Machine-learning estimates, not calculations

With surrogate hybrid DFT (HSE06), we obtain for the complex formed by a tantalum atom occupying a hafnium lattice site and a copper interstitial defect (Ta_Hf–Cu_i) in monoclinic ordered Hf0.5Zr0.5O2 (space group Pc) (ordered alloy phase) an association energy (Ta_Hf^+1 + Cu_i^+2 → (Ta_Hf-Cu_i)^+3, energy released on pairing) of -0.16 eV.
With estimated hybrid DFT (HSE06), we obtain for the complex formed by a nitrogen atom occupying an oxygen lattice site and a zirconium atom occupying a magnesium lattice site (N_O–Zr_Mg) in rock-salt magnesia an association energy (Fermi level in the middle of the gap, energy released on pairing) of 1.9 eV.
With estimated hybrid DFT (HSE06), we obtain for the complex formed by a selenium atom occupying an oxygen lattice site and a tellurium atom occupying an oxygen lattice site (Se_O–Te_O) in zircon-type hafnium orthosilicate an association energy (Fermi level at the conduction band minimum, energy released on pairing) of 0.4 eV.
With estimated hybrid DFT (HSE06), we obtain for the complex formed by a carbon atom occupying a nitrogen lattice site and a nickel atom occupying a gallium lattice site (C_N–Ni_Ga) in wurtzite gallium(III) nitride (space group P63mc) (remark: shallow levels aren't counted) a (0/+2) defect level above the top of the valence band of 0.69 eV.
With ML-estimated hybrid DFT (HSE06), we obtain for the complex formed by a titanium atom occupying a boron lattice site and interstitial boron (Ti_B–B_i) in c-boron nitride an association energy (neutral defects, energy released on pairing) of 2.63 eV.
With ML-estimated hybrid DFT (HSE06), we obtain for La on Hf's site next to interstitial Cr in monoclinic HfO2 (space group P21/c) (remark: shallow levels aren't counted) a (-2/-1) defect level above the top of the valence band of 5.08 eV.
Calculations on the complex formed by a selenium atom occupying a phosphorus lattice site and a chlorine interstitial defect (Se_P–Cl_i) in zinc-blende indium(III) phosphide with ML-estimated hybrid DFT (HSE06) (remark: shallow levels aren't counted) yield a (0/+2) defect level above the top of the valence band of 0.47 eV.
Calculations on the complex formed by a barium atom occupying a lanthanum lattice site and an iodine atom occupying an oxygen lattice site (Ba_La–I_O) in hexagonal lanthanum(III) oxide with ML-predicted hybrid DFT (HSE06) yield an association energy (neutral defects, energy released on pairing) of 4.71 eV.
Calculations on the complex formed by substitutional silver and substitutional zinc (Ag_Ge–Zn_Ge) in diamond-cubic germanium (space group Fd-3m) with estimated hybrid DFT (HSE06) (remark: shallow levels aren't counted) yield a (-2/-1) defect level above the top of the valence band of 0.33 eV.
With ML-estimated hybrid DFT (HSE06), we obtain for the complex formed by a boron atom occupying a gallium lattice site and a vacancy on the oxygen sublattice (B_Ga–V_O) in monoclinic gallia an association energy (neutral defects, energy released on pairing) of 0.08 eV.
With ML-predicted hybrid DFT (HSE06), we obtain for the complex formed by a sodium atom occupying a tin lattice site and a phosphorus atom occupying an oxygen lattice site (Na_Sn–P_O) in tetragonal stannous oxide an association energy (Na_Sn^-1 + P_O^-1 + h⁺ → (Na_Sn-P_O)^-1, energy released on pairing) of 0.18 eV.
Calculations on the complex formed by an aluminum atom occupying a calcium lattice site and a beryllium atom occupying a calcium lattice site (Al_Ca–Be_Ca) in α-calcium difluoride with ML-predicted hybrid DFT (HSE06) (remark: shallow levels aren't counted) yield a (-1/+1) defect level above the top of the valence band of 8.03 eV.
Calculations on the complex formed by a zinc atom occupying a silicon lattice site and a vacancy on the nitrogen sublattice (Zn_Si–V_N) in beta-trisilicon tetranitride with surrogate hybrid DFT (HSE06) yield an association energy (Zn_Si^-2 + V_N^-1 → (Zn_Si-V_N)^-3, energy released on pairing) of -0.37 eV.
With estimated hybrid DFT (HSE06), we obtain for the complex formed by a carbon atom occupying a nitrogen lattice site and a molybdenum atom occupying an aluminum lattice site (C_N–Mo_Al) in 2H-aluminium nitride an association energy (C_N^0 + Mo_Al^+2 → (C_N-Mo_Al)^+2, energy released on pairing) of 2.19 eV.
With estimated DFT (r2SCAN), we obtain for antimony hopping between interstitial positions in zinc-blende cadmium(II) telluride (+2 charge state) a migration barrier of 0.71 eV.
Calculations on Mg on C's site next to Pt on C's site in C (space group Fd-3m) with ML-hybrid DFT (HSE06) yield an association energy (Mg_C^-2 + Pt_C^0 → (Mg_C-Pt_C)^-2, energy released on pairing) of 2.96 eV.
With ML-estimated hybrid DFT (HSE06), we obtain for the complex formed by a boron atom occupying an aluminum lattice site and a vacancy on the oxygen sublattice (B_Al–V_O) in α-aluminium oxide (remark: shallow levels aren't counted) a (-4/-2) defect level above the top of the valence band of 7.98 eV.
With ML-estimated hybrid DFT (HSE06), we obtain for the complex formed by a sulfur atom occupying a carbon lattice site and an iron interstitial defect (S_C–Fe_i) in 3C-carborundum (space group F-43m) (remark: shallow levels aren't counted) a (+1/+2) defect level above the top of the valence band of 2.13 eV.
With ML-predicted hybrid DFT (HSE06), we obtain for the complex formed by a germanium atom occupying a tin lattice site and an indium atom occupying a tin lattice site (Ge_Sn–In_Sn) in rutile stannic oxide (space group P42/mnm) an association energy (Ge_Sn^0 + In_Sn^-1 → (Ge_Sn-In_Sn)^-1, energy released on pairing) of 0.07 eV.
With surrogate hybrid DFT (HSE06), we obtain for the complex formed by an antimony atom occupying a silicon lattice site and a scandium atom occupying a zirconium lattice site (Sb_Si–Sc_Zr) in tetragonal zirconium orthosilicate (ZrSiO4) (space group I41/amd) (remark: shallow levels aren't counted) a (-2/0) defect level above the top of the valence band of 5.02 eV.
With ML-estimated hybrid DFT (HSE06), we obtain for Sn on In's site next to Te on O's site in bixbyite In2O3 (space group Ia-3) an association energy (neutral defects, energy released on pairing) of 0.07 eV.
Calculations on F on S's site next to N on S's site in 2H-WS2 (space group P63/mmc) with ML-predicted hybrid DFT (HSE06) yield an association energy (F_S^0 + N_S^-1 → (F_S-N_S)^-1, energy released on pairing) of 0.34 eV.
Calculations on the complex formed by a niobium atom occupying a zinc lattice site and a titanium atom occupying an indium lattice site (Nb_Zn–Ti_In) in monoclinic indium gallium zinc oxide (InGaZnO4) (space group P2/m) (ordered alloy phase) with estimated hybrid DFT (HSE06) yield an association energy (neutral defects, energy released on pairing) of -0.17 eV.
With ML-hybrid DFT (HSE06), we obtain for the complex formed by substitutional silver and substitutional nickel (Ag_Si–Ni_Si) in diamond cubic elemental silicon an association energy (neutral defects, energy released on pairing) of 1.64 eV.
Calculations on the complex formed by a tin atom occupying an yttrium lattice site and a carbon interstitial defect (Sn_Y–C_i) in cubic yttrium(III) oxide with estimated hybrid DFT (HSE06) (remark: shallow levels aren't counted) yield a (0/+1) defect level above the top of the valence band of 3.39 eV.
With estimated hybrid DFT (HSE06), we obtain for the complex formed by a nitrogen atom occupying an arsenic lattice site and a niobium atom occupying an aluminum lattice site (N_As–Nb_Al) in B3 aluminium arsenide (remark: shallow levels aren't counted) a (+1/+2) defect level above the top of the valence band of 0.31 eV.
Calculations on the complex formed by a sodium atom occupying a tungsten lattice site and a strontium atom occupying a tungsten lattice site (Na_W–Sr_W) in 2H-tungsten(IV) selenide (space group P63/mmc) with surrogate hybrid DFT (HSE06) yield an association energy (neutral defects, energy released on pairing) of 2.29 eV.
Calculations on Ba migration by the vacancy mechanism in TaC (space group Fm-3m) (rock-salt, on C's site, paired with a vacancy of C) with ML-estimated DFT (r2SCAN) yield a migration barrier of 4.09 eV.
With estimated hybrid DFT (HSE06), we obtain for the complex formed by a sodium atom occupying a zinc lattice site and a strontium atom occupying a zinc lattice site (Na_Zn–Sr_Zn) in B4 zinc(II) oxide (remark: shallow levels aren't counted) a (-1/0) defect level above the top of the valence band of 0.2 eV.
With estimated hybrid DFT (HSE06), we obtain for interstitial Cu next to interstitial N in CuAu-I ordered InGaAs2 (space group P-4m2) (an ordered alloy) an association energy (Cu_i^+1 + N_i^-1 → (Cu_i-N_i)^0, energy released on pairing) of 0.86 eV.
Calculations on migration of the Zr_Ga–V_Ga pair in zinc-blende gallium(III) antimonide (-2 charge state) with ML-DFT (r2SCAN) yield a migration barrier of 1.91 eV.
Calculations on W migration by the interstitial mechanism in GeO2 (space group P3121) (α-quartz, charge +3) with ML-estimated hybrid DFT (HSE06) yield a migration barrier of 1.41 eV.